Machine-learning estimates, not calculations

| Formula | Symmetry | System | Method | Result |
|---|---|---|---|---|
| monoclinic HfO2 | P21/c | Fe on Hf's site next to a vacancy of O | estimated HSE06 | complex binding energy ((Fe_Hf-V_O)′ from Fe_Hf′′ + V_O^•, energy released on pairing) 1.23 eV |
| 4H-SiC | P6_3mc, #186 | Cl_i–P_Si center | ML-estimated HSE06 | complex binding energy (p-type limit, E_F = E_v, energy released on pairing) -0.32 eV |